Estimates for ideal, clean interfaces

[ML-estimated r2SCAN+rVV10] Ir(001)/NaCl(110) (rock salt type) (remark: this method failed a lab check: a work of adhesion's change between two substrates): interface separation energy = 0.81 J m-2
[ML-estimated r2SCAN+rVV10] orthorhombic CsS(010) with a zinc-blende ZnTe(111)B overlayer: work of separation per unit area = 0.38 J m-2
[ML-estimated r2SCAN+rVV10] Al₃Sc(111)/LaScO₃(001) (orthorhombic perovskite type) (remark: this method failed a lab check: a work of adhesion's change between two substrates): interface separation energy = 1.37 J m-2
[ML-estimated r2SCAN+rVV10] Fd-3m C(111) on P4bm Ba2TiSi2O8(100): work of separation per unit area = 1.47 J m-2